Rough figures, taken from calculations and perturbed at random

Substitutional N on the O site paired with one Sc atom in place of a host Hf atom at nearest-neighbour distance in monoclinic HfO2 was studied in approximate HSE06 (remark: N_O–Sc_Hf(+3) has rearranged away from the named sites), where its energy released by the reaction N_O(+4) + Sc_Hf(-1) → N_O–Sc_Hf(+3) equals 1.79 eV.
The Ca_Ga-Ca_Ga pair in wurtzite GaN was studied in approximate HSE06, where its stabilization energy of the pair in Ca_Ga(-1) + Ca_Ga(0) → Ca_Ga–Ca_Ga(-1) equals 0.17 eV.